According to ML-r2SCAN+rVV10, Ca4SbNGe in Cmcm has a transverse speed of sound of 3.3 km/s.
According to ML-DFT-r2SCAN, PrCo2B2C in I4/mmm has a transverse speed of sound of 3.4 km/s.
According to ML-r2SCAN+rVV10, TaW3 in Immm has a transverse speed of sound of 2.7 km/s.
At the ML-DFT-r2SCAN level, Rh2SbB in P-6m2 shows a transverse speed of sound of 2.6 km/s.
According to ML-DFT-r2SCAN, ordered Ga5Si0.4Ge0.6 in Immm has a transverse speed of sound of 1.7 km/s.
At the ML-DFT-r2SCAN level, CaRuSi3 in I4mm shows a transverse speed of sound of 2.7 km/s.
At the ML-DFT-r2SCAN level, Hf2N2Se in P-3m1 shows a transverse speed of sound of 2.9 km/s.
According to ML-DFT-r2SCAN, PdTiAl4 in I41/amd has a transverse speed of sound of 3.8 km/s.
At the ML-DFT-r2SCAN level, Hf2Co2Rh4B in I4/mmm shows a transverse speed of sound of 2.9 km/s.
At the ML-r2SCAN+rVV10 level, Ba8IrSe4S3 in R-3m shows a transverse speed of sound of 2.1 km/s.
According to ML-DFT-r2SCAN, Zr6Si8Ni9Bi4 in Pc has a transverse speed of sound of 2.7 km/s.
According to ML-DFT-r2SCAN, VZrAg4Zn2 in Amm2 has a transverse speed of sound of 2.0 km/s.
At the ML-DFT-r2SCAN level, LaTaGa in P4/nmm shows a transverse speed of sound of 1.9 km/s.
According to ML-r2SCAN+U, Mg3Au2TeO9 in P63mc has a transverse speed of sound of 2.8 km/s.
According to ML-DFT-r2SCAN, Cu3AgSn4SbS10 in Pmc21 has a transverse speed of sound of 2.2 km/s.
At the ML-DFT-r2SCAN level, Ir5Pd2Sn in I4/mmm shows a transverse speed of sound of 2.4 km/s.
According to ML-DFT-r2SCAN, Mn2ZrTe4 in C2/m has a transverse speed of sound of 2.0 km/s.
According to ML-DFT-r2SCAN, Mg4GaNi2Au in I4/mcm has a transverse speed of sound of 2.5 km/s.
At the ML-DFT-r2SCAN level, HfCr3Ti2 in P2/c shows a transverse speed of sound of 2.6 km/s.
At the ML-DFT-r2SCAN level, Gd2Ru2O7 in Fd-3m shows a transverse speed of sound of 3.4 km/s.
According to ML-DFT-r2SCAN, B4Pd7Ru2Au7 in P4/mnc has a transverse speed of sound of 1.8 km/s.
According to ML-DFT-r2SCAN, RuFe2Sc in Cmce has a transverse speed of sound of 2.7 km/s.
At the ML-r2SCAN+rVV10 level, MgBe2Te2Se in P3m1 shows a transverse speed of sound of 2.6 km/s.
According to ML-r2SCAN+U, Na32Mn7TaO32 in P222_1 has a transverse speed of sound of 3.2 km/s.